{"formula": "silicon-tellurium-selenium glass (12 at.% Si, 34 at.% Te and 54 at.% Se)", "xc": "ML-r2SCAN+D3", "remark": "a learned potential made the glass", "predicted band gap (tail states excluded) [eV]": 1.3}
{"formula": "Mn2VSi", "sg": "P4/mmm", "case": "(001) surface", "xc": "ML-r²SCAN", "work function φ [eV]": 4.4}
{"formula": "K3Ag3P2", "sg": "R-3m", "xc": "ML-HSE06", "predicted band gap [eV]": 1.9}
{"formula": "amorphous Si84Sc16 oxynitride with 11% N", "xc": "ML-r²SCAN", "remark": "a learned potential made the glass", "energy of formation [eV atom⁻¹]": -2.8}
{"formula": "BaSrCo4S8", "sg": "P-1", "xc": "ML-r2SCAN+rVV10", "E_form [eV atom⁻¹]": -1.0}
{"formula": "Y2Ru2O7", "sg": "Fd-3m", "xc": "ML-PBEsol+U", "remark": "without LO-TO splitting", "highest phonon wavenumber at q = 0 (without LO–TO splitting) [1/cm]": 698}
{"formula": "single-layer MoS2 in contact with VS2", "xc": "ML-r2SCAN+rVV10 with HSE06 band edges", "remark": "this method failed a lab check", "n-SBH [eV]": 1.3}
{"formula": "F-43m BeSe(110)/Pnnm RuP2(101) interface", "xc": "ML-r2SCAN+rVV10 with HSE06 band edges", "ΔEv (film relative to the substrate) [eV]": -0.9}
{"formula": "silver-germanium-tellurium-selenium glass (9 at.% Ag, 42 at.% Ge, 16 at.% Te and 33 at.% Se)", "xc": "ML-r2SCAN+rVV10", "remark": "a learned potential made the glass", "elastic modulus (E) [GPa]": 32}
{"formula": "La2SnO5 (100)", "sg": "Pna2_1", "xc": "ML-r2SCAN+U+rVV10", "ionisation energy [eV]": 5.3}
{"formula": "NbOI2 (11-1)", "sg": "C2", "xc": "ML-r2SCAN+rVV10", "ionisation energy [eV]": 5.6}
{"formula": "Pb(001) on MgTiO3(10−14) (ilmenite structure)", "xc": "ML-r2SCAN+rVV10", "remark": "this method failed a lab check", "reversible work per unit area to separate the interface into two free surfaces [J/m^2]": 0.4}
{"formula": "orthorhombic CaTa2O6", "xc": "ML-r²SCAN", "remark": "without LO-TO splitting", "highest phonon wavenumber at q = 0 (without LO–TO splitting) [1/cm]": 914}
{"formula": "La2CuInSe5", "sg": "Pnma", "xc": "ML-r²SCAN", "hole effective mass [mₑ]": 1.4}
{"formula": "Ba2RhRuO6", "sg": "C2/m", "xc": "ML-HSE06", "predicted band gap [eV]": 1.4}
{"formula": "P6_3/mmc Zr2InN(0001)/Fm-3m PbS(100)", "xc": "ML-r2SCAN+rVV10 with HSE06 band edges", "remark": "this method failed a lab check", "n-SBH [eV]": 0.2}
{"formula": "P6_3mc AlN(10-10)/R-3m NaScO2(0001) interface", "xc": "ML-r2SCAN+rVV10 with HSE06 band edges", "ΔEv (film relative to the substrate) [eV]": -2.3}
{"formula": "NH4BePO4", "sg": "P2", "xc": "ML-r²SCAN", "electron effective mass m* [mₑ]": 0.5}
{"formula": "MgTe0.6875S0.3125/InAs, (001) orientation, at the in-plane lattice constant of InP", "xc": "ML-HSE06+SOC", "remark": "this method failed a lab check", "ΔEc (second layer relative to the first layer) [eV]": -1.4}
{"formula": "CaAgZnSn2", "sg": "I-4m2", "xc": "ML-r²SCAN", "intraband plasma frequency [eV]": 4.5}
{"formula": "CoNiIr2", "sg": "I-4m2", "xc": "ML-r²SCAN", "intraband plasma frequency [eV]": 4.7}
{"formula": "SrLaTiTaO4N2", "sg": "P1", "xc": "ML-r²SCAN", "elastic shear modulus [GPa]": 98}
{"formula": "Rb2Mg3H8", "sg": "C2/m", "xc": "ML-r²SCAN", "remark": "without LO-TO splitting", "highest phonon wavenumber at q = 0 (without LO–TO splitting) [1/cm]": 1389}
{"formula": "NiFeSi2O6", "sg": "C2/c", "xc": "ML-r2SCAN+U and HSE06", "static dielectric constant κ": 7}
{"formula": "Ag2CrCl6", "sg": "P-1", "xc": "ML-HSE06", "predicted band gap [eV]": 0.1}
{"formula": "Ba3CdSe4", "sg": "P21/m", "xc": "ML-r²SCAN", "average lattice thermal conductivity κL at 300 K without isotope scattering (Boltzmann transport equation, r2SCAN) [W/mK]": 1.1}
{"formula": "single-layer WSe2 with an a-PrO1.29N0.14 overlayer", "xc": "ML-r2SCAN with hybrid band edges", "remark": "a learned potential made the glass; this method failed a lab check; 4f levels left out", "ΔEc (insulator relative to the semiconductor) [eV]": 2.5}
{"formula": "ScFe3", "sg": "Fmmm", "xc": "ML-r²SCAN", "mean linear CTE at 300 K [ppm/K]": 11}
{"formula": "I4/mmm In(110) grown on P4/nmm LaOF(100)", "xc": "ML-r2SCAN+rVV10", "remark": "this method failed a lab check", "work per unit area to separate the interface into two free surfaces [J/m^2]": 0.8}
{"formula": "In0.625Al0.1875Ga0.1875As/CdS0.625Se0.375 on GaSb(001)", "xc": "ML-HSE06+SOC", "remark": "this method failed a lab check", "ΔEc (second layer relative to the first layer) [eV]": 0.1}
{"formula": "Fm-3m NaF(100) grown on Fm-3m Ca(111)", "xc": "ML-r2SCAN+rVV10", "remark": "this method failed a lab check", "work per unit area to separate the interface into two free surfaces [J/m^2]": 0.5}
{"formula": "MgZr8Ga14", "sg": "I4mm", "xc": "ML-r2SCAN+rVV10, from the Fermi surface", "average plasma frequency ωp [eV]": 3.1}